Estimates, from a fitted model

Each compound, then its ML-estimated band gap [electronvolts]
CuGa0.97In0.03S2: 2.41
Cs2MnSe8: 1.56
Ba0.92Hg0.08Cu2GeSe4: 1.85
CsZr0.7W1.3O6: 3.60
KIn0.98P0.02Br4: 3.74
Pr0.15Y0.85VO4: 3.61
CsPbI2.53Br0.47: 1.92
CaNa2V4Se12: 0.77
CaAg2SnSe4: 1.29
Cs2RbScI6: 3.01
Sm(BiS2)3: 0.93
Sn0.1Ge0.9Te: 0.62
Rb2CdTeCl8: 3.23
Lu0.7Yb0.3VO4: 3.61
CuGe0.5Sb0.5Se2: 1.17
Ga2SnTe3: 0.68